Surrogate-model predictions

According to ML-predicted HSE06, an In substitutional on C paired with a Si-site vacancy in 4H-SiC has a complex binding energy for neutral defects (isolated defects minus complex) of 4.87 eV.